{"formula": "ZrMnGe2", "sg": "Pbam", "xc": "ML-DFT-r2SCAN", "plasma energy ħω_p [eV]": 1.80}